Estimates, from a fitted model

Table. ML-estimated direct bandgap [eV].
Ni₀.₇₆Fe₀.₂₄O | 2.94
Cs₂HgBiBr₅.₆I₀.₄ | 2.34
Sr₀.₂₅Ca₀.₇₅RhO₃ | 0.70
GaP₀.₉₉Sb₀.₀₁ | 2.38
O4 Pb2 Yb1 | 1.96
Cs₂AgBiBr₄.₇I₁.₃ | 2.45
HfFeSe3 | 0.70
As1 Ge1 S3 | 2.49
Tb1.5Bi0.5S3 | 1.80
CuInS₁.₁₇Se₀.₈₃ (I-42d) | 1.23
Bi1 Cu1 Te2 | 0.31
Ga2 S3 Te1 Tl2 | 1.79
Cu₀.₄In₀.₉Se₂.₆ | 1.06
Ce4 N2 Se3 | 1.26
Br19 Sm10 | 1.70
K10Ga4NiSe12 | 2.11